Values estimated by a neural network for known or invented materials (not calculations):

[ML-r2SCAN meta-GGA] Ce3RuSi3 in C2/m, neutral Ru vacancy, Ru-rich: E_f = 2.16 eV
[ML-r2SCAN meta-GGA] Al3 F8 in No. 71: clamped-ion permittivity ε∞ computed with the r2SCAN functional = 1.93
[ML-r2SCAN meta-GGA] amorphous Ti58Sc29Mg13 oxide (remark: a learned potential made the glass): formation energy per atom = -3.00 eV per atom
[ML-r2SCAN meta-GGA] Eu1 Na3 O8 P2 in No. 11: hole effective mass = 10.2 mₑ